Calculated results with some random noise added

Formula; System; Theory; (0/-) charge transition level below the CBM [eV]
monoclinic gallium sesquioxide; Ca_Ga–Mg_Ga center; approximate HSE06; 2.79